Estimated by a model fitted to DFT

crystal	method	remark	result
Fm-3m Ag(111) on P6222 NbGe2(0001)	estimated r2SCAN+rVV10	-	ideal work of separation (W_sep) 2.22 J/m2
Fm-3m Rb2O(111) on P63/mmc GaS(0001)	estimated r2SCAN+rVV10	-	ideal work of separation (W_sep) 0.33 J/m2
Ag(001) on HfO2(−111) (baddeleyite structure)	estimated r2SCAN+rVV10	this method failed a lab check: a work of adhesion's change between two substrates	separation work 0.82 J/m2
monoclinic Co₂Al₉(101)/rhombohedral B₆As(01-12) stack	estimated r2SCAN+rVV10	this method failed a lab check: work of separation	ideal work of separation (W_sep) 2.64 J/m2
hexagonal NbGe₂(10-11)/hexagonal Co(10-10) stack	estimated r2SCAN+rVV10	-	ideal work of separation (W_sep) 3.42 J/m2
orthorhombic ScGe(111)/orthorhombic MoO₃(100) stack	estimated r2SCAN+rVV10	this method failed a lab check: work of separation	ideal work of separation (W_sep) 1.7 J/m2
C2/m HgCdO2(11-1) on Fmmm Cs2P3(001)	estimated r2SCAN+rVV10	-	ideal work of separation (W_sep) 0.49 J/m2
monoclinic Ni₃Sn₄(001)/hexagonal YCu₅(11-21) stack	estimated r2SCAN+rVV10	-	ideal work of separation (W_sep) 2.55 J/m2
P63/mmc Ti2GaN(0001) on I4/mmm La2O2Te(103)	estimated r2SCAN+rVV10	this method failed a lab check: work of separation	ideal work of separation (W_sep) 1.82 J/m2
Be(0001) on TaN-ended TaN(0001) (ε-TaN structure)	estimated r2SCAN+rVV10	this method has passed no lab check, and failed one on pairs that react	separation work 1.88 J/m2
film of Li(110) on BaO-ended cubic perovskite-type BaTiO₃(001)	estimated r2SCAN+rVV10	this method failed a lab check: a work of adhesion's change between two substrates	separation work 0.52 J/m2
tetragonal VNi₃(101)/rhombohedral TlErS₂(0001) stack	estimated r2SCAN+rVV10	this method failed a lab check: work of separation	ideal work of separation (W_sep) 1.44 J/m2
cubic LuRh₂(110)/orthorhombic CaTi₂O₄(001) stack	estimated r2SCAN+rVV10	-	ideal work of separation (W_sep) 2.13 J/m2
cubic PrMg(110)/cubic ThTe(110) stack	estimated r2SCAN+rVV10	-	ideal work of separation (W_sep) 1.69 J/m2
I-42d CuInSe2(103) on R-3m RbDyO2(0001)	estimated r2SCAN+rVV10	-	ideal work of separation (W_sep) 0.39 J/m2
rhombohedral ZrCl₂(0001)/rhombohedral BaTiF₆(01-12) stack	estimated r2SCAN+rVV10	-	ideal work of separation (W_sep) 0.23 J/m2
Fm-3m ZrN(100) on P-3m1 Ta2C(10-10)	estimated r2SCAN+rVV10	-	ideal work of separation (W_sep) 3.68 J/m2
cubic PdCu₃(111)/cubic NdZn(111) stack	estimated r2SCAN+rVV10	-	ideal work of separation (W_sep) 2.86 J/m2
hexagonal Tm(0001)/cubic LaPt₂(111) stack	estimated r2SCAN+rVV10	-	ideal work of separation (W_sep) 3.07 J/m2
cubic SrTe(100)/cubic GeTe(100) stack	estimated r2SCAN+rVV10	-	ideal work of separation (W_sep) 0.38 J/m2
cubic PrPt₂(100)/cubic Pt(100) stack	estimated r2SCAN+rVV10	-	ideal work of separation (W_sep) 4.33 J/m2
tetragonal RuO₂(101)/tetragonal CoPt(100) stack	estimated r2SCAN+rVV10	-	ideal work of separation (W_sep) 2.9 J/m2
tetragonal Nb₄O₅(100)/cubic ZrO₂(111) stack	estimated r2SCAN+rVV10	this method failed a lab check: work of separation	ideal work of separation (W_sep) 1.75 J/m2
cubic Al(100)/orthorhombic Ni₂Ge(001) stack	estimated r2SCAN+rVV10	-	ideal work of separation (W_sep) 3.7 J/m2